# ML estimates for known or invented materials (not simulated directly)

Formula; Space group; Case; Method; Remark; Result
MnO2(010) surface; No. 52; from the bulk band edges; ML-HSE; -; valence band maximum below the vacuum level 8.93 eV
amorphous Fe81B7Ta5Zr7; -; -; ML-r²SCAN; a learned potential made the glass; dens. 8.14 g/cm³
MgCuAu3; Pca21; -; ML-r²SCAN; -; G 30.7 GPa
LiYW2O8(011) surface; No. 13; from the bulk band edges; ML-HSE; -; valence band maximum below the vacuum level 8.79 eV
SnLiScF6; No. 149; -; ML-HSE; -; optical dielectric constant 2.49
CoSi on 4H-SiC(0001); -; -; ML-r²SCAN; -; specific interface energy γi 2.16 J m-2
Cu2Ni3Ge3Pt2; No. 12; -; ML-r²SCAN; -; K0 178 GPa
Pt7Cu/Si(111) interface, with segregated In; -; -; ML-r²SCAN with HSE06 band edges; this method failed a lab check; ΦBn 0.69 eV
Ta6C(100) surface; No. 12; -; ML-GGA-PBEsol; -; WF 4.43 eV
B3TeP2; No. 64; -; ML-r²SCAN+D4; without LO-TO splitting; highest-frequency Γ mode without LO–TO splitting 880 1/cm
amorphous SiO2/HfO2 interface modified by a layer of vanadium oxide; -; -; ML-r²SCAN; "a learned potential made the glass; this method failed a lab check; the HfO2 is largely crystalline"; shift in threshold voltage -0.233 V
orthorhombic Bi2TeO6(010) with a CsCl-type VTc(110) overlayer; -; -; ML-r²SCAN+rVV10 with HSE06 band edges; this method failed a lab check; ΦBn 0.20 eV
Cd4ZnS5; No. 160; Tb substituting for Cd, at the chemical potential limit most favorable to the defect; ML-r²SCAN+rVV10 with HSE06 band edges; further charges may be stable; E_form (EF at midgap) 0.39 eV
β-Ga0.5Al1.5O3–β-Ga2O3 heterointerface grown on β-Ga2O3(−201); -; -; an ML model of a dielectric-dependent hybrid + SOC; this method failed a lab check; conduction band offset of the second layer with respect to the first layer -1.22 eV
amorphous P59Mg23Si18 oxynitride with 33% N; -; -; ML-r²SCAN+rVV10; a learned potential made the glass; dens. 2.79 g/cm³
Cd3Ga2Hg2Te4Se6; Ibca; -; ML-r²SCAN+rVV10; -; E_f -0.43 eV atom⁻¹
VAl5Ir6; No. 65; -; ML-r²SCAN; -; predicted energy band gap 0.00 eV
NiCdTe2; P-4m2; (001) surface; ML-r²SCAN; -; valence band maximum below the vacuum level 4.98 eV
NiAl(110)/β-gallia-type Ga2O3(010) interface; -; -; ML-r²SCAN+rVV10 with HSE06 band edges; -; ΦBn 0.78 eV
Ni2Si on AlGaN2(10-10); -; -; ML-r²SCAN; -; specific interface energy γi 2.00 J m-2
Mg2NbN3; No. 40; V_Mg migration, ion charge: 2, path: the easiest; ML-HSE06 on a learned potential's paths; -; migration energy 1.20 eV
YHfZr2N4; Cmmm; -; ML-r²SCAN; -; G 163 GPa
Zn2SiO4; Fddd; -; ML-HSE; -; optical dielectric constant 3.01
Cs3CoBr5; I4/mcm; (310) surface, from the bulk band edges; ML-r²SCAN+U+rVV10; -; valence band maximum below the vacuum level 6.10 eV
Rh2MnSn; Fm-3m; Mn and Sn on each other's sites, charge: 0; ML-r²SCAN; -; defect formation energy E_form of a closely spaced antisite pair 1.21 eV
Hf2MnFe3; P63/mmc; (0001) surface; ML-r²SCAN; -; surface energy γ 2.60 J m-2
Y2Fe3Ge5; No. 72; -; ML-r²SCAN; -; plasma energy ħω_p 1.61 eV
MgCuH4O4; No. 164; -; ML-optB86b-vdW; -; predicted energy band gap 0.92 eV
NaPd3H; Amm2; -; ML-r²SCAN; -; E_f -0.13 eV atom⁻¹
BaRaGe14P24; No. 164; -; ML-r²SCAN+rVV10; -; G 38.4 GPa
CsCrP2SeS6; No. 5; Se and P on each other's sites, charge: 0; ML-r²SCAN+rVV10; -; defect formation energy E_form of a closely spaced antisite pair 3.15 eV
Ge2Se3(100) surface; No. 5; from the bulk band edges; ML-r²SCAN; -; valence band maximum below the vacuum level 5.72 eV